Estimated by a model fitted to DFT

We ran ML-r2SCAN+rVV10 on Fd-3m LaPt2(111) on P42/mnm MgF2(101) (remark: this method failed a lab check: work of separation) and found that its ideal work of separation is 1.08 J m-2. When cubic LaRh₂(111) deposited on hexagonal Co(0001) is calculated with ML-r2SCAN+rVV10, the ideal work of separation is 2.83 J m-2. We ran ML-r2SCAN+rVV10 on orthorhombic Pd₃S(001) deposited on fcc Au(110) and found that its ideal work of separation is 2.66 J m-2. We ran ML-r2SCAN+rVV10 on hexagonal NbN(10-11) deposited on monoclinic AlNbO₄(001) (remark: this method failed a lab check: work of separation) and found that its ideal work of separation is 2.02 J m-2. We ran ML-r2SCAN+rVV10 on hexagonal Hf₅Al₃N(0001) deposited on tetragonal Y₂BiO₂(101) and found that its ideal work of separation is 2.48 J m-2. When hexagonal Pd₂Si(0001) deposited on WC-type MoP(10-11) is calculated with ML-r2SCAN+rVV10, the ideal work of separation is 3.08 J m-2. We ran ML-r2SCAN+rVV10 on tetragonal SnO₂(110) deposited on monoclinic Ba₃As₁₄(010) and found that its ideal work of separation is 1.17 J m-2. When a Sc(0001)/Mo₂N(001) (anti-anatase type) stack is calculated with ML-r2SCAN+rVV10 (remark: this method has passed no lab check, and failed one on pairs that react), the ideal work of separation is 3.82 J m-2.